Properties predicted by machine learning for possibly hypothetical materials.

With ML-r2SCAN, we obtain for HfZr3Ti2 (C2) a cohesion energy of 5.41 eV/atom. With ML-r2SCAN+rVV10, we obtain for SrGa2TiO6 (P2/c) a cohesion energy of 5.75 eV/atom. Calculations on In4GaSi2Ir5 (P2/m) with ML-r2SCAN+rVV10 yield a cohesion energy of 5.48 eV/atom. With ML-r2SCAN, we obtain for ZnMn3Mg2F15 (Pm) a cohesion energy of 4.34 eV/atom. Calculations on Ag3La5 (Pmmm) with ML-r2SCAN yield a cohesion energy of 3.71 eV/atom. Calculations on BiSr2Cl6 (I4/mmm) with ML-r2SCAN+rVV10 yield a cohesion energy of 3.80 eV/atom. With ML-r2SCAN, we obtain for GaRu5Mo2B2 (P4/mbm) a cohesion energy of 6.16 eV/atom. Calculations on RbUTaS6 (Imma) with ML-r2SCAN yield a cohesion energy of 4.87 eV/atom. With ML-r2SCAN, we obtain for Ga6Mn2Ti3 (Pmmn) a cohesion energy of 3.83 eV/atom. Calculations on ULu2O6 (P2/c) with ML-r2SCAN yield a cohesion energy of 7.18 eV/atom. With ML-r2SCAN, we obtain for Rh2GaTi5Sm2 (P6222) a cohesion energy of 5.02 eV/atom. With ML-r2SCAN, we obtain for Pt2YCa (Cmcm) a cohesion energy of 5.54 eV/atom. With ML-r2SCAN+rVV10, we obtain for K16Si7CSe8Pt16 (Cm) a cohesion energy of 4.33 eV/atom. Calculations on Ge2IrO6 (Pmma) with ML-r2SCAN yield a cohesion energy of 4.97 eV/atom. With ML-r2SCAN, we obtain for V3AgSbPtO8F9 (Fmm2) a cohesion energy of 4.64 eV/atom. With ML-r2SCAN, we obtain for PdZn9Mg2 (P4/mmm) a cohesion energy of 1.83 eV/atom. With ML-r2SCAN, we obtain for Sc3S2 (Pnma) a cohesion energy of 5.30 eV/atom. With ML-r2SCAN, we obtain for Zr2PbSc2N3 (P63/mmc) a cohesion energy of 6.22 eV/atom. With ML-r2SCAN, we obtain for FeAl4Y3Si8 (P1) a cohesion energy of 4.64 eV/atom. With ML-r2SCAN, we obtain for Zn2Ni9Sc (P4/mmm) a cohesion energy of 4.28 eV/atom. With ML-r2SCAN, we obtain for Co3Mn11HfSi12C2 (I-4m2) a cohesion energy of 4.72 eV/atom. Calculations on Gd8Ga7BO24 (P-1) with ML-r2SCAN yield a cohesion energy of 6.18 eV/atom. With ML-r2SCAN+rVV10, we obtain for Al(NH3)PO4 (P3) a cohesion energy of 4.93 eV/atom. Calculations on Zr2CrCo6Pd27 (C2221) with ML-r2SCAN yield a cohesion energy of 4.48 eV/atom.